Mg1 Mn1 O4 Sc1 [P2/m] was studied in ML-r²SCAN+U, where its hole mass equals 4.1 m_e.
monolayer ZrSe2 on VN(100) was studied in ML-r²SCAN+rVV10, where its unrelaxed work of separation equals 0.73 J/m².
the AgMo/HfO$_{2}$ interface was studied in ML-r²SCAN (remark: a learned potential made the glass), where its unrelaxed work of separation equals 0.81 J/m².
Tl(0001) on MgGa2O4(001) (spinel structure) was studied in ML-r²SCAN+rVV10 (remark: this method failed a lab check), where its work of separation equals 0.50 J/m².
A neutral vacant O site ($\mathrm{Va_{O}}$) in O12 P6 V1 [R$\bar{3}$] (in the oxygen-rich limit) was studied in ML-r²SCAN, where its formation energy equals 3.68 eV.
Cl6 Cu2 Re1 [R$\bar{3}$] was studied in ML-r²SCAN+rVV10, where its formation energy equals -0.79 eV/atom.
A C-for-S substitution ($\mathrm{C_{S}}$) in silicon disulfide [P2$_{1}$/c] was studied in ML-HSE (remark: further charges may be stable), where its transition level above valence band (0/-1) equals 2.21 eV.
the (10$\bar{1}$2) Bi4 Se7 Si1 surface [P$\bar{3}$m1] (from the bulk band edges) was studied in ML-HSE, where its ionization energy equals 5.02 eV.
amorphous silicon strontium oxide (Si$_{0.79}$Sr$_{0.21}$O$_{1.79}$) was studied in ML-r²SCAN (remark: a learned potential made the glass), where its estimated gap with tail states equals 4.34 eV.
Tl3SiPd2 [F-43m] was studied in ML-r²SCAN, where its phonon-limited resistivity at 300 K equals 48 μΩ cm.
Within ML-HSE, K2 Ni1 Sn1 Te4 [P2$_{1}$] is found to have an estimated band gap of 1.34 eV.
a CuZn(110)/NaCl(110) stack was studied in ML-r²SCAN+rVV10 with HSE06 band edges, where its electron barrier equals 2.98 eV.
Within ML-r²SCAN+rVV10 with HSE06 band edges, Ir(001) on SiC(11−20) (4H structure) is found to have an electron barrier of 1.78 eV.
MoPt2Si3 on AlN(0001) was studied in ML-r²SCAN with HSE06 band edges (remark: this method failed a lab check), where its electron barrier equals 2.83 eV.
The Al_Zn + Zn_Al antisite pair in zinc aluminate [Fd$\bar{3}$m] (charge: 0) was studied in ML-r²SCAN, where its energy to exchange two nearby atoms equals 0.87 eV.
Mg2HgSeO2 [Cmc21] was studied in ML-r²SCAN, where its electronic permittivity by r2SCAN equals 4.80.